# ML estimates for possibly hypothetical materials (not calculations)

ML-r2SCAN+rVV10 run on CuAu (101)/Ta-terminated tungsten carbide-type tantalum nitride (10−11) (remark: this method failed a lab check) finished: separation work = 3.6 J m⁻²
ML-r2SCAN+rVV10 run on thallium (0001)/PtCoO2 (11−20) (remark: this method failed a lab check) finished: separation work = 1.6 J m⁻²
ML-r2SCAN+rVV10 run on bismuth (0001)/tantalum monoboride (111) (remark: this method failed a lab check) finished: separation work = 1.3 J m⁻²
ML-r2SCAN+rVV10 run on tantalum (110)/calcium zirconate (001) (remark: this method failed a lab check) finished: separation work = 2.2 J m⁻²
ML-r2SCAN+rVV10 run on Cu3Au (111)/palladium silicide (10−11) (remark: this method failed a lab check) finished: separation work = 2.6 J m⁻²
ML-r2SCAN+rVV10 run on V(110) on MgGa2O4(001) (spinel structure) (remark: this method failed a lab check) finished: separation work = 2.0 J m⁻²
ML-r2SCAN+rVV10 run on Ir(001) on Sn-ended Ti2SnC(0001) (211 MAX structure) (remark: this method failed a lab check) finished: separation work = 4.2 J m⁻²
ML-r2SCAN+rVV10 run on lanthanum (001)/TaN-terminated ditantalum nitride (10−11) (remark: this method failed a lab check) finished: separation work = 2.6 J m⁻²
ML-r2SCAN+rVV10 run on strontium (111)/molybdenum disilicide (001) (remark: this method failed a lab check) finished: separation work = 2.2 J m⁻²
ML-r2SCAN+rVV10 run on titanium aluminide (101)/aluminum nitride (11−20) (remark: this method failed a lab check) finished: separation work = 2.3 J m⁻²
ML-r2SCAN+rVV10 run on calcium (001)/strontium fluoride (110) (remark: this method failed a lab check) finished: separation work = 0.6 J m⁻²
ML-r2SCAN+rVV10 run on iron (110)/rock salt-type tantalum nitride (001) (remark: this method failed a lab check) finished: separation work = 3.5 J m⁻²
ML-r2SCAN+rVV10 run on copper (001)/C49-type titanium disilicide (010) (remark: this method failed a lab check) finished: separation work = 3.1 J m⁻²
ML-r2SCAN+rVV10 run on palladium (111)/lithium fluoride (110) (remark: this method failed a lab check) finished: separation work = 0.6 J m⁻²
ML-r2SCAN+rVV10 run on Os(0001) on BaSO4(001) (baryte structure) (remark: this method failed a lab check) finished: separation work = 0.6 J m⁻²
ML-r2SCAN+rVV10 run on titanium aluminide (101)/hafnium nitride (001) (remark: this method failed a lab check) finished: separation work = 2.7 J m⁻²
ML-r2SCAN+rVV10 run on Na(110) on LaOCl(001) (matlockite structure) (remark: this method failed a lab check) finished: separation work = 0.2 J m⁻²
ML-r2SCAN+rVV10 run on barium (110)/bixbyite-type indium oxide (110) (remark: this method failed a lab check) finished: separation work = 2.3 J m⁻²
ML-r2SCAN+rVV10 run on TiN(001) on B-ended HfB2(0001) (aluminium diboride structure) (remark: this method failed a lab check) finished: separation work = 2.9 J m⁻²
ML-r2SCAN+rVV10 run on Ir(111) on V-ended V3Si(111) (A15 structure) (remark: this method failed a lab check) finished: separation work = 5.3 J m⁻²
ML-r2SCAN+rVV10 run on osmium (0001)/antimony trioxide (100) (remark: this method failed a lab check) finished: separation work = 0.9 J m⁻²
ML-r2SCAN+rVV10 run on ruthenium aluminide (110)/diniobium carbide (01−12) (remark: this method failed a lab check) finished: separation work = 3.8 J m⁻²
ML-r2SCAN+rVV10 run on zinc (0001)/strontium oxide (001) (remark: this method failed a lab check) finished: separation work = 0.8 J m⁻²
ML-r2SCAN+rVV10 run on ruthenium (0001)/ditantalum silicide (101) (remark: this method failed a lab check) finished: separation work = 5.2 J m⁻²
ML-r2SCAN+rVV10 run on thallium (0001)/lanthanum indate (010) (remark: this method failed a lab check) finished: separation work = 1.6 J m⁻²
ML-r2SCAN+rVV10 run on copper (001)/dimolybdenum boride (101) (remark: this method failed a lab check) finished: separation work = 3.8 J m⁻²
ML-r2SCAN+rVV10 run on Pb(001) on MoO2(010) (tugarinovite structure) (remark: this method failed a lab check) finished: separation work = 0.5 J m⁻²
ML-r2SCAN+rVV10 run on beryllium (0001)/tin dioxide (101) (remark: this method failed a lab check) finished: separation work = 2.9 J m⁻²
ML-r2SCAN+rVV10 run on V(110) on B-ended W2B(001) (CuAl2 structure) (remark: this method failed a lab check) finished: separation work = 5.8 J m⁻²
ML-r2SCAN+rVV10 run on antimony (0001)/Ru-terminated ruthenium monosilicide (111) (remark: this method failed a lab check) finished: separation work = 1.4 J m⁻²
ML-r2SCAN+rVV10 run on platinum (111)/molybdenum dioxide (−101) (remark: this method failed a lab check) finished: separation work = 1.3 J m⁻²
ML-r2SCAN+rVV10 run on tungsten (110)/tetragonal zirconia-type zirconia (101) (remark: this method failed a lab check) finished: separation work = 1.9 J m⁻²